# A fitted model's guesses for materials that may not exist (not first-principles results)

1. C2/m Ni3Sn4(001) on Fm-3m BaS(100): ML-r²SCAN+rVV10 with HSE06 band edges (remark: this method failed a lab check) Schottky barrier to the conduction band 0.82 eV
2. tetragonal Cu2CdSiTe4 (001) with a pyrite CoS2 (100) overlayer: ML-r²SCAN+rVV10 with HSE06 band edges (remark: this method failed a lab check) Schottky barrier to the conduction band 0.78 eV
3. orthorhombic LaYO3 (110) with an orthorhombic TiGe2 (111) overlayer: ML-r²SCAN+rVV10 with HSE06 band edges (remark: this method failed a lab check) Schottky barrier to the conduction band 3.08 eV
4. SiO2 (100) [P41212] with a tetragonal NbPd3 (112) overlayer: ML-r²SCAN+rVV10 with HSE06 band edges (remark: this method failed a lab check) Schottky barrier to the conduction band 3.53 eV
5. orthorhombic InI (010) with a hexagonal Zn (0001) overlayer: ML-r²SCAN+rVV10 with HSE06 band edges (remark: this method failed a lab check) Schottky barrier to the conduction band 0.73 eV
6. trigonal BaMg2As2 (0001) with a trigonal Co2AlSi2 (01-11) overlayer: ML-r²SCAN+rVV10 with HSE06 band edges (remark: this method failed a lab check) Schottky barrier to the conduction band 0.49 eV
7. P4/mmm FePt(100) on I4/mcm KN3(100): ML-r²SCAN+rVV10 with HSE06 band edges (remark: this method failed a lab check) Schottky barrier to the conduction band 2.47 eV
8. orthorhombic AlInN2 (100) [wurtzite (11-20)] with a cubic Fe (100) overlayer: ML-r²SCAN+rVV10 with HSE06 band edges (remark: this method failed a lab check) Schottky barrier to the conduction band 0.48 eV
9. cubic MgS (100) with a hexagonal Re (0001) overlayer: ML-r²SCAN+rVV10 with HSE06 band edges (remark: this method failed a lab check) Schottky barrier to the conduction band 0.67 eV
10. Fm-3m Pt(111) on P63/m Ba4Ta2O9(0001): ML-r²SCAN+rVV10 with HSE06 band edges (remark: this method failed a lab check) Schottky barrier to the conduction band 4.85 eV
11. cubic BaSnO3 (110) with a cubic SrTl (100) overlayer: ML-r²SCAN+rVV10 with HSE06 band edges (remark: this method failed a lab check) Schottky barrier to the conduction band -0.71 eV
12. orthorhombic Bi2MoO6 (110) with a cubic HfN (100) overlayer: ML-r²SCAN+rVV10 with HSE06 band edges (remark: this method failed a lab check) Schottky barrier to the conduction band 0.05 eV
13. tetragonal InGaP2 (112) [zincblende (110)] with a hexagonal Ti2AlC (0001) overlayer: ML-r²SCAN+rVV10 with HSE06 band edges (remark: this method failed a lab check) Schottky barrier to the conduction band 0.68 eV
14. Pnma PtGe(001) on Pm-3m LaAlO3(110): ML-r²SCAN+rVV10 with HSE06 band edges (remark: this method failed a lab check) Schottky barrier to the conduction band 1.19 eV
15. orthorhombic Cd2GeAs4 (001) with a B1 HoS (100) overlayer: ML-r²SCAN+rVV10 with HSE06 band edges (remark: this method failed a lab check; 4f levels left out) Schottky barrier to the conduction band 0.54 eV
16. Cmcm Pd3S(001) on P-3m1 CaI2(0001): ML-r²SCAN+rVV10 with HSE06 band edges (remark: this method failed a lab check) Schottky barrier to the conduction band 1.52 eV
17. Pnma NiSi(001) on P42/nmc ZrO2(001), fit 2: ML-r²SCAN+rVV10 with HSE06 band edges (remark: this method failed a lab check) Schottky barrier to the conduction band 1.00 eV
18. tetragonal Bi2OS2 (001) with a tetragonal HfSiS (001) overlayer: ML-r²SCAN+rVV10 with HSE06 band edges (remark: this method failed a lab check) Schottky barrier to the conduction band 0.01 eV
19. P6/mmm ScB2(0001) on Fm-3m KCl(100): ML-r²SCAN+rVV10 with HSE06 band edges (remark: this method failed a lab check) Schottky barrier to the conduction band 2.42 eV
20. cubic Xe (111) with a hexagonal NiSb (0001) overlayer: ML-r²SCAN+rVV10 with HSE06 band edges (remark: this method failed a lab check) Schottky barrier to the conduction band 3.17 eV
21. cubic BaO (100) with a body-centered cubic Ta (110) overlayer, lattice match 2: ML-r²SCAN+rVV10 with HSE06 band edges (remark: this method failed a lab check) Schottky barrier to the conduction band -0.06 eV
22. orthorhombic GeAsSe (001) with a B1 NdTe (100) overlayer: ML-r²SCAN+rVV10 with HSE06 band edges (remark: this method failed a lab check; 4f levels left out) Schottky barrier to the conduction band 0.74 eV
23. Fm-3m Ag(110) on P-3m1 MgI2(0001): ML-r²SCAN+rVV10 with HSE06 band edges (remark: this method failed a lab check) Schottky barrier to the conduction band 0.82 eV
24. orthorhombic SrSnO3 (101) with a cubic Pd3Sn (111) overlayer, lattice match 3: ML-r²SCAN+rVV10 with HSE06 band edges (remark: this method failed a lab check) Schottky barrier to the conduction band 1.01 eV